A fitted model's guesses for possibly hypothetical materials

ML-GW (G0W0 from r²SCAN) run on La2Hf2AlBiO10 in P-1 finished: predicted bandgap = 5.1 eV
ML-r2SCAN run on Ac3Cd2In5Cu6 in Cmmm finished: average linear thermal expansivity at room temperature = 17 10⁻⁶/K